These calculated values have been blurred a little, so none is exact

compound & space group & system & functional & remark & result \\
\hline
monoclinic hafnium(IV) oxide & - & Cu$_\text{i}$-C$_\text{O}$ associate & approximate HSE06 & C_O–Cu_i(+5) may not be converged; the host may rearrange around C_O–Cu_i(+4); a level of C_O–Cu_i may be missing & ε(5+/4+) − E$_{v}$ 2.66 eV \\
wurtzite AlN & P63mc & Hf on Al's site next to Zr on Al's site & approximate HSE06 & - & ε(+/0) − E$_{v}$ 4.69 eV \\